ML-r2SCAN predicts that Ho₇ScTc₁₆ (space group P6₃/mmc, #194) has a minimum plasma frequency of 2.80 eV.

ML-r2SCAN predicts that V₄Zr₂Al₃ (space group P1̄, #2) has a minimum plasma frequency of 1.55 eV.

ML-r2SCAN gives PtCaAl₄ (space group P4/mmm, #123) a minimum plasma frequency of 4.43 eV.

ML-r2SCAN gives Rh7Sb3 (space group C2/m) a minimum plasma frequency of 2.03 eV.

ML-r2SCAN gives Sr₃Mg₁₈Mn₂Pt₇Rh₂ (space group Amm2, #38) a minimum plasma frequency of 2.19 eV.

ML-r2SCAN predicts that ZrSn₂Au₃ (space group Imm2, #44) has a minimum plasma frequency of 2.78 eV.

ML-r2SCAN predicts that Nb5P3 (space group I4/mcm) has a minimum plasma frequency of 3.35 eV.

ML-r2SCAN predicts that Ti₅AlTlAs (space group Cm, #8) has a minimum plasma frequency of 1.34 eV.

ML-r2SCAN predicts that Fe2Ni9Ga (space group R3m) has a minimum plasma frequency of 4.88 eV.

ML-r2SCAN predicts that CaNi₄Ir (space group Cmmm, #65) has a minimum plasma frequency of 3.64 eV.

ML-r2SCAN gives PtRhAl₄ (space group P4/mmm, #123) a minimum plasma frequency of 6.81 eV.

ML-r2SCAN gives K₂Hf₃Pd₉P₇ (space group P6̄, #174) a minimum plasma frequency of 1.13 eV.